At the ML-r2SCAN+rVV10 level, WS2 monolayer supported on Ti2CCl2 shows a unrelaxed work of separation of 0.30 J/m². At the ML-r2SCAN level, a (310) slab of Ba3Mg4W3O14 in No. 217 shows an ionization energy of 2.92 eV. At the ML model of the study of a defect (r2SCAN, against HSE06's band edges) level, Mo at the Nb position in CuNbO3 in No. 148 (remark: further charges may be stable) shows a defect's formation energy in mid-gap, under the growth that favours it of -0.01 eV. At the ML-r2SCAN level, Co3P in No. 164 shows a plasma frequency of 3.27 eV. According to ML-r2SCAN with HSE06 band edges, YGa6 on Si(111), with segregated Ga (remark: this method failed a lab check) has an electron barrier of 0.47 eV. At the ML-r2SCAN with HSE06 band edges level, N at the S position in AgAlP2S6 in No. 43 (remark: further charges may be stable) shows a transition level above valence band (0/-1) of 0.84 eV. At the ML-r2SCAN+rVV10 level, h-BN monolayer supported on TiC(100) shows a unrelaxed work of separation of 0.40 J/m². According to an ML model of the study of adsorption in HSE06 (starting from r2SCAN's structures), a (101) slab of Ni2AlSi in No. 31 has an adsorption energy of OH by HSE06 of -1.11 eV. At the ML-r2SCAN+rVV10 with HSE06 band edges level, WS2 monolayer supported on Tl(10-10) (remark: this method failed a lab check) shows an electron barrier of 0.32 eV. According to ML-r2SCAN, Rb2Pt3O8 in No. 12 has a bulk modulus of 69 GPa. According to ML-HSE06 with spin–orbit coupling, AlAs0.125P0.875/In0.25Al0.75As0.3125P0.6875, strained to GaAs (110) (remark: this method failed a lab check) has a hole barrier from the first layer into the second of -0.16 eV. At the ML-r2SCANh level, PbTa2O6 in No. 166 (remark: without LO-TO splitting) shows a highest zone-center phonon frequency of 921 cm-1. At the ML-HSE06 level, C at the N position in alpha-Ge3N4 (remark: further charges may be stable) shows a transition level above valence band (0/-1) of 2.19 eV. According to ML-r2SCAN, amorphous Si0.54Sc0.46O1.29N0.32 (remark: a learned potential made the glass) has a formation energy of -2.84 eV/atom. At the ML-r2SCAN+U+rVV10 level, Cu(AsF4)2 in C2/c (remark: without LO-TO splitting) shows a highest zone-center phonon frequency of 685 cm-1. At the ML-r2SCAN with HSE06 band edges level, N-terminated diamond(100) contacted by PdCu3 (remark: this method failed a lab check) shows an electron barrier of 3.29 eV.